## Y4Zr3O12 (space group I-4m2), Nb replacing Zr (Nb_Zr)
ML-r2SCAN with HSE06 band edges results
remark: further charges may be stable
ε(0/-) − E_v: 4.65 eV

## AgCrP2S6 (space group P-31c), vacant Ag site (Va_Ag)
ML-r2SCAN+rVV10 with HSE06 band edges results
remark: further charges may be stable
ε(0/-) − E_v: 0.34 eV